formula; space group; method; ρλ along the worst axis [×10⁻¹⁶ Ω m²]
tetragonal Mg12Zn2InGa5; P4/mmm; ML-r²SCAN; 15.1
hexagonal CaZrPt2As2; P63/mmc; ML-r²SCAN; 27.4
Fe2V3Ge; R-3m; ML-r²SCAN; 18.2
orthorhombic La4Sn; Immm; ML-r²SCAN; 19.3
triclinic B2MnPd3O8; P-1; ML-r2SCAN+U; 233
tetragonal Y2Ti4Ir; I4/mmm; ML-r²SCAN; 36.1
orthorhombic ordered RhAs0.5Sb0.5; Pmn21; ML-r²SCAN; 33.5
Sc29Ta8Ag38Al5; I-42m; ML-r²SCAN; 49.1
Zr2Ti4Fe3N3; C2/c; ML-r²SCAN; 49.8
In6Ag4SnGe2Au5; P4/mmm; ML-r²SCAN; 16.1
monoclinic La3Co2Sn3; C2/m; ML-r²SCAN; 51
tetragonal SrCaZrTa2; P-42m; ML-r²SCAN; 47.2
CeSeO; P4/nmm; ML-r²SCAN; 202
orthorhombic EuIrSb2; Cmmm; ML-r2SCAN+rVV10; 57
tetragonal In3Ge2Bi2Pb3; I4mm; ML-r²SCAN; 26.3
Sr2Ru4Zn3Sb; P-4m2; ML-r²SCAN; 55
monoclinic Ag2Au2In; C2/c; ML-r²SCAN; 13.3
tetragonal La2TiMgN; P4/mmm; ML-r2SCAN+rVV10; 22.3
trigonal Cu5Sn4Sb2; P-3m1; ML-r²SCAN; 14.4
tetragonal LuYPt2P2S2; P4mm; ML-r²SCAN; 134
tetragonal Rh4SbZnGa2; P4/mmm; ML-r²SCAN; 18.5
tetragonal Ca4Zr3TaP2C5; P4/nmm; ML-r²SCAN; 347
tetragonal Zr2PtFe9; P4/mmm; ML-r²SCAN; 22.0
Ta3WGa2C2; P3m1; ML-r²SCAN; 46.3
tetragonal Ba2NiIrSi2; P-4m2; ML-r2SCAN+rVV10; 56
CaYFeCu3Ge4; P-4m2; ML-r²SCAN; 44.9
orthorhombic Ca3GaTi2O9; Pmma; ML-r²SCAN; 79
tetragonal BaMgRhGe; P4/nmm; ML-r²SCAN; 83
monoclinic Te2HfTiP4; P2/m; ML-r²SCAN; 76
Na5Hg2; Ibam; ML-r²SCAN; 29.2
tetragonal Mg5GeIn4; P4/mmm; ML-r²SCAN; 11.1
monoclinic Fe6Ga2Al; C2/m; ML-r²SCAN; 14.5